# Surrogate-model predictions for possibly hypothetical materials (not first-principles results)

compound & space group & theory & compression modulus [GPa] \\
\hline
ScCo3Si7 & P-6m2 & ML-r²SCAN & 172 \\
MnVTe & F-43m & ML-r2SCAN+rVV10 & 92 \\
CsTi2OSe2 & P4/mmm & ML-r²SCAN & 57 \\
Zr2Al2Fe2WC & P63/mmc & ML-GGA-PBEsol & 179 \\